A manganese dopant on a silicon site (MnSi) in orthorhombic BaSiN₂ (space group Cmce, no. 64) was studied in ML-r²SCAN with HSE06 band edges (remark: further charges may be stable), where its transition level above valence band (0/-1) equals 2.03 eV.
orthorhombic Na₂MgF₄ (space group Pbam, no. 55) was studied in ML-DD-RSH-CAM with spin-orbit coupling, where its predicted band gap equals 11.26 eV.
IrSi3 on amorphous ZrO2 with 4.5 O/nm² between them was studied in ML-r2SCAN meta-GGA (remark: a learned potential made the glass), where its unrelaxed work of separation equals 3.34 J/m².
Within ML-r²SCAN with hybrid band edges, amorphous Sc0.8Mg0.2O1.4 on GaN (remark: a learned potential made the glass; this method failed a lab check) is found to have an electron barrier of 1.70 eV.
Rb2ZnSnSe4 (space group C2/c) was studied in ML-r²SCAN+rVV10, where its energy of formation equals -0.99 eV per atom.
the interface between CuS and ZnTe (001) was studied in ML-r²SCAN with HSE06 band edges (remark: this method failed a lab check), where its electron barrier equals 1.55 eV.
Within ML-r²SCAN with HSE06 band edges, a calcium dopant on a scandium site (Ca_Sc) in tetragonal ScVO₄ (space group I4₁/amd, no. 141) (optimal growth conditions for forming the defect) (remark: further charges may be stable) is found to have a formation energy with Fermi level in mid gap of 1.02 eV.
An oxygen-site vacancy (VO) in triclinic Ba₄Hf₃SnO₁₂ (space group P1̄, no. 2) was studied in ML-DD-RSH-CAM (remark: further charges may be stable), where its transition level above valence band (+1/0) equals 3.90 eV.
Within ML-r2SCAN meta-GGA, tetragonal Ca₅B₄TeO₁₄ (space group P4/mnc, no. 128) is found to have a mean electron mass of 0.97 electron masses.
Within ML-r²SCAN with HSE06 band edges, a strontium-site vacancy (VSr) in tetragonal ordered Sr₀.₅Ca₀.₅WO₄ (space group I4̄, no. 82) (optimal growth conditions for forming the defect) (remark: further charges may be stable) is found to have a formation energy with Fermi level in mid gap of 1.27 eV.
Within ML-r²SCAN with hybrid band edges, an a-Hf₀.₅Sc₀.₅O₁.₂₇N₀.₃₂ gate dielectric on AlGaAs₂ (remark: a learned potential made the glass; this method failed a lab check) is found to have an electron barrier of 0.98 eV.
AlGe2As (space group Pmn21) (carriers: electrons) was studied in ML-HSE06 with spin-orbit coupling where it matters, over all directions, where its mean electron mass equals 0.261 electron masses.
monoclinic Ho₂Y₂O₇Br₂ (space group C2/m, no. 12) was studied in ML-r2SCAN meta-GGA, where its shear modulus equals 39.6 GPa.
Within ML-r²SCAN with HSE06 band edges, a nitrogen-site vacancy (VN) in orthorhombic BaInNb₂N₅ (space group Cmcm, no. 63) (optimal growth conditions for forming the defect) (remark: further charges may be stable) is found to have a formation energy with Fermi level in mid gap of 0.11 eV.
monoclinic C₅H₈AgBrN₂ (space group C2/c, no. 15) was studied in ML-r2SCAN meta-GGA, where its energy of formation equals -0.11 eV per atom.
Within ML-r2SCAN meta-GGA, orthorhombic In₃Ag₃Po₂S₄ (space group Imm2, no. 44) is found to have a hole mass of 0.55 m_e.
monoclinic Mg₂V₃PdO₉ (space group P2₁, no. 4) was studied in ML-HSE06 hybrid DFT, where its predicted band gap equals 1.93 eV.
Within ML-r²SCAN+rVV10, monoclinic C₁₄H₁₂Cl₂Fe₂N₆ (space group C2/c, no. 15) is found to have a mean electron mass of 6.3 electron masses.
Within ML-r2SCAN meta-GGA, the (221) surface of cubic Cu₃AsTe₄ (space group P4̄3m, no. 215) is found to have a surface energy of 0.32 J/m².
melt-quenched amorphous Si₀.₆₄Al₀.₃₆O₁.₀₁N₀.₅₄ was studied in ML-r²SCAN+rVV10 (remark: a learned potential made the glass), where its formation energy equals -2.30 eV/atom.
The (010) surface of monoclinic Ca₇RaSr₁₆As₁₆ (space group C2/m, no. 12) was studied in ML-r2SCAN meta-GGA, where its surface energy equals 0.68 J/m².
the interface between TiB₂ and ZnSe (001) was studied in ML-r2SCAN meta-GGA, where its interface energy equals 1.81 J/m².
Within ML-HSE06 with spin–orbit coupling, Al0.5625Ga0.4375P0.25Sb0.75/InP on InP(001) (remark: this method failed a lab check) is found to have a hole barrier from the first layer into the second of 0.79 eV.
Within ML-r²SCAN+U+rVV10, monoclinic LaCoF₇ (space group P2₁/c, no. 14) is found to have an energy of formation of -2.95 eV per atom.